Estimates from a network trained on simulations for known or invented materials (not first-principles results):

At the ML-r²SCAN+U level, Ir3ZrSe2S6O24 (P-1) (absolute temperature 300 K) shows a phonon thermal conductivity parallel to c of 1.55 W m-1 K-1.

At the ML-r²SCAN+rVV10 level, AlIn4AgTe8 (P-42m) (absolute temperature 300 K) shows a phonon thermal conductivity parallel to c of 1.09 W m-1 K-1.